Calculated results with some random noise added

{"formula": "baddeleyite-type HfO2", "case": "La(Hf)-Sn(Hf) pair", "xc": "approximate HSE", "binding energy for (La(Hf)-Sn(Hf))^-3 from La(Hf)^-1 + Sn(Hf)^-2 (energy released on pairing) [eV]": 0.09}
{"formula": "Al1 N1", "case": "B(Al)-Be(Al) pair", "xc": "approximate HSE", "remark": "the host may rearrange around B_Al–Be_Al(+1)", "binding energy for (B(Al)-Be(Al))^+1 from B(Al)^+1 + Be(Al)^0 (energy released on pairing) [eV]": 0.32}